Machine-learning estimates for real and hypothetical materials (not calculations):

According to ML-r²SCAN+rVV10, bilayer Ta2AgS4 (remark: this method failed a lab check) has a work of separation W_sep of 0.404 J/m^2.
At the ML-r²SCAN+rVV10 level, bilayer CrI3 (remark: this method failed a lab check) shows a work of separation W_sep of 0.212 J/m^2.
At the ML-r²SCAN+rVV10 level, bilayer TaRuSe4 (remark: this method failed a lab check) shows a work of separation W_sep of 0.360 J/m^2.
According to ML-r²SCAN+rVV10, bilayer Ta2AgTe4 (remark: this method failed a lab check) has a work of separation W_sep of 0.422 J/m^2.
At the ML-r²SCAN+rVV10 level, bilayer NbReTe4 (remark: this method failed a lab check) shows a work of separation W_sep of 0.347 J/m^2.
At the ML-r²SCAN+rVV10 level, bilayer Hf2GeAsTe2 (remark: this method failed a lab check) shows a work of separation W_sep of 0.396 J/m^2.
According to ML-r²SCAN+rVV10, bilayer PdS2 (remark: this method failed a lab check) has a work of separation W_sep of 0.400 J/m^2.
According to ML-r²SCAN+rVV10, bilayer Ta2NiTe6 (remark: this method failed a lab check) has a work of separation W_sep of 0.350 J/m^2.